Within ML-r²SCAN, Zn3(AsO4)2·4H2O (space group P-1) is found to have a shear modulus of 25.9 GPa.
Within ML-r²SCAN+rVV10, Au2TeS (space group P21/m) is found to have a shear modulus of 12.1 GPa.
Co4TiO3 (space group Im-3m) was studied in ML-r²SCAN, where its shear modulus equals 70 GPa.
Within ML-r²SCAN, PdCr4Zn2V8 (space group P-1) is found to have a shear modulus of 66 GPa.